Within ML-hybrid DFT (HSE06), Si25.5Al4.9Sc4.5O65.1 glass (remark: a learned potential made the glass) is found to have an estimated gap with tail states of 5.78 eV.
amorphous As24Se12S64 was studied in ML-hybrid DFT (HSE06) (remark: a learned potential made the glass), where its estimated bandgap energy with band tails omitted equals 2.70 eV.
GeAsTeSe glass (atomic ratio Ge:As:Te:Se = 26:17:11:46) was studied in ML-r²SCAN+D3 (remark: a learned potential made the glass), where its estimated bandgap energy with band tails omitted equals 1.42 eV.
Si–Ti–O–N glass (21.3 at.% Si, 13.1 at.% Ti, 59 at.% O and 6.6 at.% N) was studied in ML-hybrid DFT (HSE06) (remark: a learned potential made the glass), where its estimated gap with tail states equals 3.61 eV.